Estimates for ideal, clean interfaces

Calculations on P63/mmc Ru(0001) on I4/mmm HfH2(112) with ML-r²SCAN+rVV10 yield an interface separation energy of 3.57 J/m2.